Compound  Theory  Remark  Result
In0.6875Al0.25Ga0.0625P/Hg0.25Zn0.75S0.0625Se0.9375 heterostructure, (110) orientation, at the in-plane lattice constant of InAs  ML-HSE06+SOC  this method failed a lab check  CBO (Hg0.25Zn0.75S0.0625Se0.9375 relative to In0.6875Al0.25Ga0.0625P) -0.41 eV
indium arsenide/In0.875Al0.125As0.625Sb0.375 heterostructure, (001) orientation, at the in-plane lattice constant of InAs  ML-HSE06+SOC  this method failed a lab check  CBO (In0.875Al0.125As0.625Sb0.375 relative to InAs) 0.32 eV
In0.4375Ga0.5625As/Hg0.25Zn0.4375Cd0.3125S heterostructure, (001) orientation, at the in-plane lattice constant of GaAs  ML-HSE06+SOC  this method failed a lab check  CBO (Hg0.25Zn0.4375Cd0.3125S relative to In0.4375Ga0.5625As) -0.16 eV
Mg0.375Zn0.625O/Al0.125Ga0.875N heterostructure, (0001) orientation, at the in-plane lattice constant of GaN  ML-HSE06+SOC  this method failed a lab check  CBO (Al0.125Ga0.875N relative to Mg0.375Zn0.625O) -0.03 eV
Al0.4375Ga0.5625As/Zn0.9375Mg0.0625Se heterostructure, (001) orientation, at the in-plane lattice constant of GaAs  ML-HSE06+SOC  this method failed a lab check  CBO (Zn0.9375Mg0.0625Se relative to Al0.4375Ga0.5625As) -0.35 eV
In0.3125Ga0.6875As0.9375P0.0625/AlP on GaAs(001)  ML-HSE06+SOC  this method failed a lab check  CBO (AlP relative to In0.3125Ga0.6875As0.9375P0.0625) -0.07 eV
In0.625Al0.0625Ga0.3125As0.8125Sb0.1875/Hg0.375Zn0.625Se heterostructure, (001) orientation, at the in-plane lattice constant of InP  ML-HSE06+SOC  this method failed a lab check  CBO (Hg0.375Zn0.625Se relative to In0.625Al0.0625Ga0.3125As0.8125Sb0.1875) -0.11 eV
In0.3125Ga0.6875Sb/Al0.9375Ga0.0625Sb heterostructure, (001) orientation, at the in-plane lattice constant of GaSb  ML-HSE06+SOC  this method failed a lab check  CBO (Al0.9375Ga0.0625Sb relative to In0.3125Ga0.6875Sb) 0.56 eV